Output of a DFT surrogate for real and hypothetical materials (not calculations)

[ML-r²SCAN+rVV10] C15H10Br2O2 [P-1]: E_CB2 − E_CB1 = 0.05 eV
[ML-r²SCAN+rVV10] calcium scandium uranium sulfide (Ca2ScUS6) [P21/c, #14]: E_CB2 − E_CB1 = 0.01 eV
[ML-DFT (r2SCAN)] BF3 [Pnma]: E_CB2 − E_CB1 = 0.88 eV
[ML-r²SCAN+rVV10] C5H5CdO4 [P21/c]: E_CB2 − E_CB1 = 0.01 eV
[ML-r²SCAN+rVV10] C17H16Ta4S [C2/c, #15]: E_CB2 − E_CB1 = 0.02 eV
[ML-DFT (r2SCAN)] Na3InF6 [R-3c]: E_CB2 − E_CB1 = 1.65 eV
[ML-r²SCAN+rVV10] C2H4K2P2O5 [P21/c, #14]: E_CB2 − E_CB1 = 0.32 eV
[ML-r²SCAN+rVV10] Fe5H5CuN6O [P21/c, #14]: E_CB2 − E_CB1 = 0.06 eV
[ML-r²SCAN+rVV10] ThCe2Sr3P3N3 [C2/m, #12]: E_CB2 − E_CB1 = 0.04 eV
[ML-r²SCAN+rVV10] GeH2I2 [C2/m, #12]: E_CB2 − E_CB1 = 0.67 eV
[ML-DFT (r2SCAN)] MoDyO4Br [C2/m, #12]: E_CB2 − E_CB1 = 0.38 eV
[ML-r²SCAN+rVV10] C2H6Cl2SSe [I-4m2, #119]: E_CB2 − E_CB1 = 0.16 eV